BaMg14NiO16 (Pmmm) | ML-r2SCAN+U | splitting between the top valence band and the next same-spin band: 0.255 eV
Li4PrDy3P16O48 (C2/c) | ML-r²SCAN | crystal density: 3.57 g cm⁻³